Task: estimate the ML-RPBE result for the (10-14) surface of ScTaC2 (space group R-3m).
Answer: RPBE adsorption energy of H -0.6 eV

Task: estimate the ML-RPBE result for the (112) surface of Sc3TiPt12 (space group P4/mmm).
Answer: RPBE adsorption energy of H -0.6 eV

Task: estimate the ML-RPBE result for a (2 0 1) slab of Co-Al-Sn compound CoAlSn (space group P42/mmc).
Answer: CH3 adsorption energy (RPBE) 0.6 eV

Task: estimate the ML model of the study of adsorption in HSE06 (starting from r²SCAN's structures) result for a (3 1 -1) slab of yttrium hafnium nitride (Y2Hf2N3) (space group C2/m).
Answer: HSE06 ΔE_ads(F) -2.8 eV

Task: estimate the ML-r2SCAN result for the (110) surface of Fe4Ni12B (space group Im-3m).
Answer: r2SCAN-calculated fluorine adsorption energy ΔE_F -1.3 eV

Q: What does ML-RPBE give for a (1 0 0) slab of iron rhodium selenide (FeRh2Se4) (space group Fd-3m)?
A: The RPBE adsorption energy of N is 1.6 eV.

Task: estimate the ML-r2SCAN result for the (100) surface of ZrTa2C (space group Cmmm).
Answer: r2SCAN-calculated hydrogen adsorption energy ΔE_H -1.3 eV

Task: estimate the ML-RPBE result for the (11-20) surface of Mn3Ru6In2Sb (space group P-3m1).
Answer: CO adsorption energy (RPBE) -2.1 eV

Task: estimate the ML model of the study of adsorption in HSE06 (starting from r²SCAN+rVV10's structures) result for a (1 1 1) slab of Al-Cu compound AlCu3 (space group Pm-3m).
Answer: ΔE_ads(CO) at the HSE06 level -0.6 eV

Task: estimate the ML model of the study of adsorption in HSE06+D4 (starting from r²SCAN's structures) result for a (1 1 0) slab of Tm-Ru compound TmRu (space group Pm-3m).
Answer: adsorption energy of oxygen from HSE06 with the D4 dispersion correction -1.9 eV

Q: What does an ML model of the study of adsorption in HSE06 (starting from r²SCAN's structures) give for the (111) surface of Rh3Si (space group Pm-3m)?
A: The HSE06 ΔE_ads(S) is -1.9 eV.

Task: estimate the ML-RPBE result for the (110) surface of Rb2CrS2 (space group Immm).
Answer: OH adsorption energy (RPBE) -0.4 eV

Task: estimate the ML-RPBE result for a (0001) slab of Ba-Sc-Cu-Pd compound Ba2Sc2Cu3Pd (space group P-6).
Answer: RPBE adsorption energy of S -2.8 eV

Q: What does ML-RPBE give for a La3YbO4Se3(1 0 0) slab (space group Amm2)?
A: The RPBE adsorption energy of H is -0.3 eV.

Q: What does an ML model of the study of adsorption in HSE06+D4 (starting from r²SCAN's structures) give for a tetragonal double perovskite strontium zinc tungstate(1 1 0) slab?
A: The adsorption energy E_ads of OH calculated using HSE06 with the D4 dispersion correction is 0.9 eV.

Task: estimate the ML model of the study of adsorption in HSE06+D4 (starting from r²SCAN+rVV10's structures) result for a (10-10) slab of actinium tin antimonide (Ac5SnSb3) (space group P63/mcm).
Answer: adsorption energy of hydrogen from HSE06 with the D4 dispersion correction -0.8 eV